Machine-learning estimates, not calculations

hexagonal Zn (0001) grown on hexagonal TaB$_{2}$ (10$\bar{1}$2); estimated r2SCAN+rVV10; work per unit area to separate the interface into two free surfaces 2.75 J m-2
Pm-3m TbHg(110) on Fm-3m YH2(111); estimated r2SCAN+rVV10; work per unit area to separate the interface into two free surfaces 1.6 J m-2
tetragonal MnF$_{2}$ (100) grown on cubic InSb (110); estimated r2SCAN+rVV10; work per unit area to separate the interface into two free surfaces 0.51 J m-2
orthorhombic HfSi (001) grown on rhombohedral CuInO$_{2}$ (01$\bar{1}$2); estimated r2SCAN+rVV10 (remark: this method failed a lab check: work of separation); work per unit area to separate the interface into two free surfaces 1.69 J m-2
rutile RuO$_{2}$ (110) grown on cubic MgTe$_{2}$ (100); estimated r2SCAN+rVV10 (remark: this method failed a lab check: work of separation); work per unit area to separate the interface into two free surfaces 1.33 J m-2
Fm-3m Th(110) on Ama2 Sr2SnS4(100); estimated r2SCAN+rVV10 (remark: this method failed a lab check: work of separation); work per unit area to separate the interface into two free surfaces 2.07 J m-2
WC-type ZrTe (11$\bar{2}$0) grown on TaN (10$\bar{1}$1) (P$\bar{6}$m2); estimated r2SCAN+rVV10; work per unit area to separate the interface into two free surfaces 2.75 J m-2
tetragonal Mo$_{2}$B (001) grown on tetragonal InBi (001); estimated r2SCAN+rVV10; work per unit area to separate the interface into two free surfaces 2.27 J m-2
hexagonal Nb$_{2}$GaC (10$\bar{1}$0) grown on rhombohedral MgCN$_{2}$ (01$\bar{1}$2); estimated r2SCAN+rVV10 (remark: this method failed a lab check: work of separation); work per unit area to separate the interface into two free surfaces 0.63 J m-2
hexagonal MoC (11$\bar{2}$0) grown on orthorhombic Ru$_{2}$Si (010); estimated r2SCAN+rVV10; work per unit area to separate the interface into two free surfaces 4.3 J m-2
β′-TaRu (110) grown on cubic SrTe (100); estimated r2SCAN+rVV10 (remark: this method failed a lab check: work of separation); work per unit area to separate the interface into two free surfaces 1.24 J m-2
cubic AlAs (111)A grown on rhombohedral KNdS$_{2}$ (0001); estimated r2SCAN+rVV10; work per unit area to separate the interface into two free surfaces 0.44 J m-2
hexagonal Tc (10$\bar{1}$1) grown on hexagonal Ti$_{3}$Se$_{4}$ (10$\bar{1}$0); estimated r2SCAN+rVV10; work per unit area to separate the interface into two free surfaces 2.2 J m-2
hexagonal La (0001) grown on trigonal Nd$_{2}$O$_{2}$Se (01$\bar{1}$1); estimated r2SCAN+rVV10 (remark: this method failed a lab check: work of separation); work per unit area to separate the interface into two free surfaces 1.32 J m-2
tetragonal HfH$_{2}$ (101) grown on cubic ScAl$_{3}$ (110); estimated r2SCAN+rVV10; work per unit area to separate the interface into two free surfaces 2.09 J m-2
tetragonal Na$_{2}$HgO$_{2}$ (001) grown on scheelite CaWO$_{4}$ (001); estimated r2SCAN+rVV10; work per unit area to separate the interface into two free surfaces 0.36 J m-2
cubic LuPd (110) grown on orthorhombic Zn$_{2}$SnO$_{4}$ (010) [spinel (110)]; estimated r2SCAN+rVV10 (remark: this method failed a lab check: work of separation); work per unit area to separate the interface into two free surfaces 4.19 J m-2
cubic TiIr$_{3}$ (110) grown on rhombohedral Y$_{6}$WO$_{12}$ (10$\bar{1}$1); estimated r2SCAN+rVV10 (remark: this method failed a lab check: work of separation); work per unit area to separate the interface into two free surfaces 2.05 J m-2
P4/mmm MnGa(001) on Fm-3m Th(100); estimated r2SCAN+rVV10; work per unit area to separate the interface into two free surfaces 2.93 J m-2
hexagonal Zn (0001) grown on hexagonal ZrB$_{2}$ (10$\bar{1}$1); estimated r2SCAN+rVV10; work per unit area to separate the interface into two free surfaces 2.22 J m-2
hexagonal Ru (10$\bar{1}$1) grown on cubic BeS (100); estimated r2SCAN+rVV10 (remark: this method failed a lab check: work of separation); work per unit area to separate the interface into two free surfaces 2.25 J m-2
cubic HfW$_{2}$ (111) grown on rhombohedral CdCl$_{2}$ (0001); estimated r2SCAN+rVV10 (remark: this method failed a lab check: work of separation); work per unit area to separate the interface into two free surfaces 1.08 J m-2
I41/amd YSi2(103) on Pm-3m VRh3(100); estimated r2SCAN+rVV10; work per unit area to separate the interface into two free surfaces 4.57 J m-2
tetragonal Pd$_{4}$S (001) grown on monoclinic Ni$_{3}$Sn$_{4}$ (100); estimated r2SCAN+rVV10; work per unit area to separate the interface into two free surfaces 3.56 J m-2